Rough figures, taken from calculations and perturbed at random

Task: estimate the approximate HSE06 result for Hf at the Al position complexed with Y at the Al position in α-Al2O3 (remark: some electrons of Hf_Al–Y_Al(-2) may be the host's own).
Answer: ε(2−/−) − E_v 7.09 eV

Q: What does approximate HSE06 give for Al at the Si position complexed with an O interstitial defect in beta-Si3N4 (remark: the host may rearrange around Al_Si–O_i(-3))?
A: The ε(3−/−) − E_v is 3.42 eV.

Q: What does approximate HSE06 give for Mg at the Si position complexed with Mg at the Si position in 4H-SiC in No. 186 (remark: Mg_Si–Mg_Si can rearrange into a lower defect)?
A: The ε(3−/2−) − E_v is 0.66 eV.

Q: What does approximate HSE06 give for Cd at the Ga position complexed with Li at the Ga position in hexagonal GaN?
A: The ε(3−/2−) − E_v is 1.57 eV.

Q: What does approximate HSE06 give for La at the Hf position complexed with Sc at the Hf position in monoclinic ordered Hf0.5Zr0.5O2 in No. 7 (ordered arrangement of the alloy atoms) (remark: the host may rearrange around La_Hf–Sc_Hf(+2); the host may rearrange around La_Hf–Sc_Hf(+1))?
A: The ε(+/2+) − E_v is 0.77 eV.

Q: What does approximate HSE06 give for In on Hf's site in monoclinic HfO2 in P21/c (remark: the host may rearrange around In_Hf(+1))?
A: The ε(0/+) − E_v is 0.7 eV.

Q: What does approximate HSE06 give for a vacancy on the O sublattice complexed with a H interstitial defect in zircon-type ZrSiO4?
A: The ε(2−/−) − E_v is 6.43 eV.

Task: estimate the approximate HSE06 result for S at the As position complexed with Te at the As position in ZB GaAs (remark: the host may rearrange around S_As–Te_As(0)).
Answer: ε(0/2+) − E_v 1.76 eV

Task: estimate the approximate HSE06 result for La at the Hf position complexed with a Si-on-Hf antisite in zircon-type HfSiO4.
Answer: ε(2−/−) − E_v 5 eV

Q: What does approximate HSE06 give for Sb at the Ge position complexed with a vacancy on the O sublattice in rutile GeO2 in No. 136 (remark: at or just beyond a band edge in HSE06)?
A: The ε(0/+) − E_v is 3.71 eV.

Task: estimate the approximate HSE06 result for Mg at the Al position complexed with N at the O position in rhombohedral LaAlO3.
Answer: ε(3+/4+) − E_v -0.04 eV

Task: estimate the approximate HSE06 result for P at the Si position complexed with a vacancy on the Si sublattice in alpha-quartz SiO2 (remark: P_Si–v_Si(+1) may not be converged).
Answer: ε(0/+) − E_v 3.06 eV